# Values estimated by a neural network (not first-principles results)

formula	method	remark	θc [°]
W(110) on SrO-terminated SrTiO3(001)	ML-r2SCAN+rVV10	this method failed a lab check	135
Pb(001) on LiYF4(112) (scheelite structure)	ML-r2SCAN+rVV10	this method failed a lab check	118
Ga(010) on PtSi(210) (MnP structure)	ML-r2SCAN+rVV10	this method failed a lab check	55
Cu(001) on MoSi-ended Mo3Si(001) (A15 structure)	ML-r2SCAN+rVV10	this method failed a lab check	43
CuPd(110) on HfC(001) (rock salt structure)	ML-r2SCAN+rVV10	this method failed a lab check	66
Ir(111) on La2SiO5(100) (X1 oxyorthosilicate structure)	ML-r2SCAN+rVV10	this method failed a lab check	128
TiN(001) on baddeleyite-type HfO2(111)	ML-r2SCAN+rVV10	this method failed a lab check	116
La(001) on V-terminated V2AlC(0001)	ML-r2SCAN+rVV10	this method failed a lab check	1
Cd(0001) on KBr(110)	ML-r2SCAN+rVV10	this method failed a lab check	109
W(110) on YAlO3(100) (orthorhombic perovskite structure)	ML-r2SCAN+rVV10	this method failed a lab check	122
Mg(0001) on LiCl(001)	ML-r2SCAN+rVV10	this method failed a lab check	137
Ti(0001) on CaMoO4(112)	ML-r2SCAN+rVV10	this method failed a lab check	74
Co(0001) on LiGaO2(100)	ML-r2SCAN+rVV10	this method failed a lab check	103
Bi(0001) on TiAl-terminated Ti3AlN(111)	ML-r2SCAN+rVV10	this method failed a lab check	0
Cu(001) on CeO2(111)	ML-r2SCAN+rVV10	this method failed a lab check	108
Mo(110) on TiAl-terminated Ti3AlC(001)	ML-r2SCAN+rVV10	this method failed a lab check	83
Co(0001) on TaN-terminated Ta2N(10−11)	ML-r2SCAN+rVV10	this method failed a lab check	74
Ag(001) on LiCl(110) (rock salt structure)	ML-r2SCAN+rVV10	this method failed a lab check	129
Pd(001) on YVO4(100)	ML-r2SCAN+rVV10	this method failed a lab check	122
Tl(0001) on MgWO4(010)	ML-r2SCAN+rVV10	this method failed a lab check	99
Al3Sc(111) on Si-terminated RuSi(111)	ML-r2SCAN+rVV10	this method failed a lab check	35
Ir(111) on TiSi-terminated Ti5Si3(0001)	ML-r2SCAN+rVV10	this method failed a lab check	41
Pb(001) on Ta2O5(100)	ML-r2SCAN+rVV10	this method failed a lab check	98